Crystal & Space group & Case & Method & Remark & Result \\
\hline
CaScSi2 & Amm2 & neutral Si vacancy, Si-rich & ML-r2SCAN & - & E$_f$ 1.89 eV \\
tetragonal silver copper sulfide Ag$_3$CuS$_2$ & No. 88 & - & ML-r2SCAN & - & ε$_{elec}$ from r2SCAN 8.7 \\
CuSm₃SiS₇ & #173 & - & ML-r2SCAN & - & CBM effective mass 0.80 m_0 \\
Mo-terminated SrMoO$_3$(001) (cubic perovskite structure) covered by Cu(111) & - & - & ML-r²SCAN+rVV10 & this method failed a lab check & separation work 1.69 J/m^2 \\
orthorhombic lithium cobalt palladium oxide LiCoPdO$_4$ & No. 74 & - & ML-r²SCAN+U & - & formation energy per atom -1.25 eV atom⁻¹ \\
Ce3AuAl4 & Pmmm & (010) surface & ML-r2SCAN & - & surface energy per unit area 1.13 J/m^2 \\
triclinic CuSr$_2$As$_2$O$_8$ (001) surface & No. 2 & from the bulk band edges & ML-r2SCAN & - & E$_{vac}$ − E$_{VBM}$ 6.37 eV \\
monolayer MoTe2 on Ag(111) & - & - & ML-r²SCAN+rVV10 & - & unrelaxed separation energy per unit area 0.78 J/m^2 \\
tetragonal Si$_2$TiRh & No. 123 & - & ML-r2SCAN & - & formation energy per atom -0.70 eV atom⁻¹ \\
tetragonal Al$_2$BeGeN$_4$ & No. 121 & hydrogen interstitial (H$_\text{i}$) & an ML model of the study of a defect (r²SCAN, against HSE06's band edges) & further charges may be stable & defect formation energy at mid-gap under the most favorable growth conditions 1.78 eV \\
Rb3AsSe4 & Pnma & - & ML-r²SCAN+rVV10 & - & predicted band gap 1.69 eV \\
monoclinic Cu$_3$Ti$_5$Zr$_2$MgKO$_{18}$ & No. 7 & - & ML-r²SCAN+U & - & formation energy per atom -2.84 eV atom⁻¹ \\
orthorhombic TcP$_3$(100)/tetragonal CuInS$_2$(101) heterojunction, coincidence cell 2 & - & - & ML-r²SCAN+rVV10 with HSE06 band edges & - & VBO (TcP$_3$ − CuInS$_2$) 0.18 eV \\
Se & P3121 & F on Se's site & ML-DD-RSH-CAM & further charges may be stable & transition level ε(+/0) measured from the VBM 0.35 eV \\
melt-quenched amorphous 97Nb$_2$O$_5$–3La$_2$O$_3$ (mol%) & - & - & ML-r2SCAN & a learned potential made the glass & static dielectric constant 24.6 \\
melt-quenched amorphous As$_{29}$Sb$_{27}$S$_{36}$Se$_8$ & - & - & ML-r²SCAN+D3 & a learned potential made the glass & predicted band gap excluding tail states 1.56 eV \\